Estimates, from a fitted model

# ML-estimated formation energy [eV/atom]; ML-estimated melting point [K]; ML-estimated θ_D [K]; ML-estimated average volume per atom [Å³]; ML-estimated shear modulus [GPa]
Rh2Ni: 0.02, 1776, 460, 12.96, 116
O$_{4}$Sm$_{3}$: -3.78, 2613, 360, 15.19, 58
Na5Sc2V3O13: -2.72, 1435, 470, 13.25, 37.6
H$_{5}$KN$_{2}$: -0.28, 459, 350, 10.70, 11.3
BrCl$_{6}$PbSb: -0.91, 474, 140, 30.1, 6.5
Co$_{2}$V: -0.14, 1523, 460, 11.61, 87
BiK: -0.44, 815, 130, 39.1, 8.0
Cr7S3: -0.48, 1527, 440, 13.15, 64
NiO$_{2}$Yb: -2.47, 1950, 350, 11.93, 57
BiCu$_{2}$O$_{6}$Ta: -1.72, 1549, 350, 12.22, 54
AlK$_{3}$S$_{3}$ (P2$_{1}$/c, No. 14): -1.54, 1111, 250, 27.9, 9.9
F$_{2}$K: -1.98, 588, 240, 16.60, 8.9
H$_{2}$Si: 0.06, 270, 290, 14.55, 7.1
Cl$_{3}$InO$_{9}$: -0.34, 474, 230, 15.16, 10.6
Ni$_{0.5}$Ru$_{0.5}$P$_{3}$: -0.44, 1446, 550, 15.15, 93
CuKN: -0.07, 915, 260, 19.91, 18.0